Estimates for ideal, clean interfaces

Compound; Method; Remark; Result
Pm-3m Pd3Sn(100) on Pm-3m Ni3Si(100); ML-r2SCAN+rVV10; -; work of separation per unit area 4.31 J m-2
Ba(110) on Li3PO4(110) (lithiophosphate structure); ML-r2SCAN+rVV10; this method failed a lab check: a work of adhesion's change between two substrates; interface separation energy 0.49 J m-2
P4/mmm TiAl(101) on P63mc MoN(11-20); ML-r2SCAN+rVV10; -; work of separation per unit area 4.86 J m-2
Au (111)/Li₂ZrF₆ (202̄1); ML-r2SCAN+rVV10; this method failed a lab check: work of separation; work of separation per unit area 0.21 J m-2
HfSi₂ (001)/TbN (100); ML-r2SCAN+rVV10; this method failed a lab check: work of separation; work of separation per unit area 2 J m-2
YH₂ (111)/Cu₃Au (100); ML-r2SCAN+rVV10; -; work of separation per unit area 2.08 J m-2
FeNi₃ (100)/HfH₂ (112); ML-r2SCAN+rVV10; -; work of separation per unit area 3.5 J m-2
Im-3m V(110) on R-3 CaPtF6(01-12); ML-r2SCAN+rVV10; this method failed a lab check: work of separation; work of separation per unit area 5.04 J m-2
In (101) bonded to Nb₂O₅ (111); ML-r2SCAN+rVV10; this method failed a lab check: a work of adhesion's change between two substrates; interface separation energy 0.53 J m-2
TaB (010)/RbLuO₂ (101̄4); ML-r2SCAN+rVV10; this method failed a lab check: work of separation; work of separation per unit area 1.7 J m-2
Ag₂ZnSnS₄ (001)/RuS₂ (100); ML-r2SCAN+rVV10; -; work of separation per unit area 0.82 J m-2
CoAl (110) bonded to Hf-terminated SrHfO₃ (101); ML-r2SCAN+rVV10; this method failed a lab check: a work of adhesion's change between two substrates; interface separation energy 1.72 J m-2
Pt (111) bonded to VB (101); ML-r2SCAN+rVV10; this method has passed no lab check, and failed one on pairs that react; interface separation energy 4.55 J m-2
HfIr₃ (100)/Zr₅Al₃C (101̄0); ML-r2SCAN+rVV10; -; work of separation per unit area 5.91 J m-2
PtSi (011)/AgGaS₂ (103); ML-r2SCAN+rVV10; this method failed a lab check: work of separation; work of separation per unit area 1.42 J m-2
Ti₃SiC₂ (0001)/Mg₄Nb₂O₉ (0001); ML-r2SCAN+rVV10; this method failed a lab check: work of separation; work of separation per unit area 3.09 J m-2
Au (111)/PbF₄ (001); ML-r2SCAN+rVV10; this method failed a lab check: work of separation; work of separation per unit area 0.81 J m-2
TaN (101̄1) [P6̄2m]/Nb₃B₂ (110); ML-r2SCAN+rVV10; -; work of separation per unit area 4.21 J m-2
C2/c Pd5B2(100) on Fm-3m Cu(110); ML-r2SCAN+rVV10; -; work of separation per unit area 2.91 J m-2
AuSn (0001)/Ni (111); ML-r2SCAN+rVV10; -; work of separation per unit area 2.76 J m-2
LaBi (100)/Ti₂AlN (101̄0); ML-r2SCAN+rVV10; -; work of separation per unit area 1.15 J m-2
MnPd (001)/BaSnO₃ (110); ML-r2SCAN+rVV10; this method failed a lab check: work of separation; work of separation per unit area 2.44 J m-2
MoP₂ (010)/hexagonal MoTe₂ (0001); ML-r2SCAN+rVV10; this method failed a lab check: work of separation; work of separation per unit area 0.39 J m-2
K₃Sb (101̄0)/RuAl₂ (001); ML-r2SCAN+rVV10; -; work of separation per unit area 0.75 J m-2